Values estimated by a neural network for materials that may not exist:

Within ML-r2SCAN with hybrid band edges, amorphous Ga2Be2O5 on top of gallium nitride (remark: a learned potential made the glass; this method failed a lab check) is found to have an electron barrier of 1.3 eV.

amorphous Ho0.6Si0.4O1.7 on top of 1L-MoS2 was studied in ML-r2SCAN with hybrid band edges (remark: a learned potential made the glass; this method failed a lab check; 4f levels left out), where its electron barrier equals 3.1 eV.

amorphous Ge0.8Sc0.2O1.9 on top of gallium antimonide was studied in ML-r2SCAN with hybrid band edges (remark: a learned potential made the glass; this method failed a lab check), where its electron barrier equals 1.1 eV.

Within ML-r2SCAN with hybrid band edges, amorphous Y0.8Si0.2Se1.6 on monolayer WSe2 (remark: a learned potential made the glass; this method failed a lab check) is found to have an electron barrier of 1.2 eV.